## NiRhSc (Amm2)
ML-r²SCAN results
worst-axis resistivity scaling figure of merit ρ0 × λ: 17.1 ×10⁻¹⁶ Ω m²

## TaRhNi₂ (Amm2)
ML-r²SCAN results
worst-axis resistivity scaling figure of merit ρ0 × λ: 46.7 ×10⁻¹⁶ Ω m²

## La₃Pd₇P₄ (C2/m)
ML-r²SCAN results
worst-axis resistivity scaling figure of merit ρ0 × λ: 43.0 ×10⁻¹⁶ Ω m²

## Au₃V₈Ir (R3m)
ML-r²SCAN results
worst-axis resistivity scaling figure of merit ρ0 × λ: 25.9 ×10⁻¹⁶ Ω m²

## LaSc6Pb2 (C2/m)
ML-r²SCAN results
worst-axis resistivity scaling figure of merit ρ0 × λ: 67 ×10⁻¹⁶ Ω m²

## Zn3Co5Pt5Au3 (R-3)
ML-r²SCAN results
worst-axis resistivity scaling figure of merit ρ0 × λ: 18.2 ×10⁻¹⁶ Ω m²

## KTi2Ga2 (P4/mbm)
ML-r²SCAN results
worst-axis resistivity scaling figure of merit ρ0 × λ: 90 ×10⁻¹⁶ Ω m²

## CaLa₂Au₂ (P4/mbm)
ML-r²SCAN results
worst-axis resistivity scaling figure of merit ρ0 × λ: 20.1 ×10⁻¹⁶ Ω m²

## MnFeAl4 (F222)
ML-r²SCAN results
worst-axis resistivity scaling figure of merit ρ0 × λ: 52 ×10⁻¹⁶ Ω m²

## La₂PtZn₃Si₄ (P4̄m2)
ML-r²SCAN results
worst-axis resistivity scaling figure of merit ρ0 × λ: 45.1 ×10⁻¹⁶ Ω m²

## CaCuGe₄Pd₃Au₂ (I4̄m2)
ML-r²SCAN results
worst-axis resistivity scaling figure of merit ρ0 × λ: 17.2 ×10⁻¹⁶ Ω m²

## ScMgAu2 (P4/mmm)
ML-r²SCAN results
worst-axis resistivity scaling figure of merit ρ0 × λ: 10.5 ×10⁻¹⁶ Ω m²